# ML estimates (not simulated directly)

ML-r2SCAN with HSE06 band edges run on MoIr3 on Ge(111) (remark: this method failed a lab check) finished: electron barrier = 0.64 eV